Throughout this document, values are a machine-learned model's estimates of what the named functional would produce, not calculations or measurements. Some random noise has been added.

With estimated r2SCAN, the segregation energy per dopant atom for a single vanadium interstitial at the boundary between SiGe(001) and a film of Pt3Si (cementite type) (remark: an idealized interface) is -2.3 eV.
The estimated r2SCAN prediction for the relaxed work of separation (impurity left on the energetically preferred surface) of the Mg(0001)-on-rhombohedral MoB2-type MoB2(10-14) interface carrying a sheet density of 5.1e14 Ti atoms per cm² (remark: not checked against measurements) is 2.08 J/m2.
For a system consisting of an interstitial Li atom at the buried interface of amorphous SiO1.22N0.52-covered Si(001) (remark: an idealized interface; a learned potential made the glass), the estimated r2SCAN dopant segregation energy (best interface site relative to the semiconductor interior, negative if the interface is preferred) is -1.4 eV.
In this work, the defect-pair binding energy (all species neutral, positive for attraction) for H at an interstitial site with a single Sb atom replacing O as its nearest neighbour in α-quartz SiO2 at the estimated HSE06 level is about 3.8 eV.
Based on estimated HSE06, the neutral complex binding energy for a defect pair in Si (Fd-3m) with a single Sb atom replacing Si next to substitutional Ba on the Si site is estimated at 1.96 eV.
The estimated r2SCAN+rVV10 functional places the relaxed work of adhesion for a layer of Sb(0001) on a substrate of orthorhombic perovskite-type LaGaO3(120) with Al at 10.8 atoms per nm² sandwiched between them (remark: this method failed a lab check: a work of adhesion's change between two substrates) at about 1.00 J/m².
The entry for the Be-on-Ge substitution as a nearest neighbour of interstitial vanadium in SiGe, ordered as zinc blende (the real alloy is random) records the estimated HSE06 neutral-state binding energy as 1.92 eV.
Within estimated HSE06, the binding energy (neutral pair relative to its separate neutral parts, positive if bound) for cuprite Cu2O containing Te occupying one O site and a single Y atom replacing Cu as nearest neighbours comes to -0.8 eV.
Question: For the Sc interstitial at an interface site in the Cr3Si/SiGe(110) stack (remark: an idealized interface), what is the interfacial segregation energy (energy at the preferred interface site, taking the semiconductor interior as zero) in estimated r2SCAN? Answer: about -2.55 eV.
Turning to a defect pair in Sc2O3 (Ia-3) with a single Fe interstitial next to the P-on-O substitution, the estimated HSE06 defect binding energy (pair and separate parts all uncharged, positive means bound) amounts to 3.3 eV.
Our estimated r2SCAN+rVV10 estimate of the relaxed work of separation for Sc(0001) on B-ended ZrB2(0001) (aluminium diboride structure) with B at a coverage of 0.86 ML where the two meet (remark: this method has passed no lab check, and failed one on pairs that react) is 4.5 J/m².
System: a defect pair in SiGe (F-43m) with substitutional Y on the Si site next to an extra F atom between lattice sites; functional: estimated HSE06; neutral binding energy (referenced to the two isolated neutral defects, positive if pairing is favoured): about 1.6 eV.
Entry for an extra Sc atom between lattice sites attached to a vacancy whose nearest neighbours include two Sb in Si (Fd-3m) (remark: all defects neutral): estimated HSE06 binding energy of the added interstitial = 2.7 eV.
Note that the estimated r2SCAN+rVV10 interfacial work of separation (both surfaces relaxed, impurity retained by the one that binds it more strongly) for the Sb(0001)/Ta2C(01-11) (anti-CdI2 structure) stack with 4.9 atoms/nm² of N between the layers (remark: this method has passed no lab check, and failed one on pairs that react) is about 0.8 J/m2.
With estimated r2SCAN, the film-substrate work of separation (including relaxation, with the impurity remaining on the surface where it is more stable) for the In(101)/C-ended ζ-Fe2N-type W2C(110) stack with 1.4e15 N atoms per square centimetre between the layers (remark: not checked against measurements) is about 0.6 J/m2.
For reference, the estimated HSE06 pairing energy (isolated neutral defects minus neutral pair, positive if bound) for Ta substituting for Si directly beside an interstitial vanadium atom in silicon is 1.9 eV.
With estimated r2SCAN, the segregation energy (final minus initial energy as the dopant leaves the semiconductor interior for the best interface site) for F at an interstitial site at the Si(111) face beneath a layer of Ta5Si3 (relaxed from COD 1528331) (remark: an idealized interface) is -1.1 eV.
